- hexagonal MgTe (magnesium telluride) in P6_3mc, no. 186, point defect Al_Mg: ML-r2SCAN+rVV10 with HSE06 band edges (remark: further charges may be stable) trap level E_t − E_v (0/1+) 2.8 eV
- triclinic Li2W2O7 (lithium ditungstate) in P-1, no. 2, point defect F_O: ML-DFT-HSE06 (remark: further charges may be stable) trap level E_t − E_v (0/1+) 3.7 eV
- tetragonal LaOCl (lanthanum oxide chloride) in P4/nmm, no. 129, point defect O_Cl: ML-r2SCAN with HSE06 band edges (remark: further charges may be stable) trap level E_t − E_v (0/1+) 1.8 eV
- trigonal SrCa2Se3 in P-3m1, no. 164, point defect F_Se: ML-DFT-HSE06 (remark: further charges may be stable) trap level E_t − E_v (0/1+) 3.0 eV
- tetragonal Ba3Sn2 in P4_32_12, no. 96, point defect N_Sn: ML-r2SCAN with HSE06 band edges (remark: further charges may be stable) trap level E_t − E_v (0/1+) 0.4 eV
- trigonal SrNb2N2O9 in P-3m1, no. 164, point defect N_i: ML-r2SCAN with HSE06 band edges (remark: further charges may be stable) trap level E_t − E_v (0/1+) 1.9 eV
- cubic Ba4Sb6O19 in I23, no. 197, point defect Eu_Ba: ML-DFT-HSE06 (remark: further charges may be stable) trap level E_t − E_v (0/1+) 1.8 eV
- orthorhombic Bi2O3 (bismuth sesquioxide) in Ama2, no. 40, point defect V_O: ML-DD-RSH-CAM (remark: further charges may be stable) trap level E_t − E_v (0/1+) 3.0 eV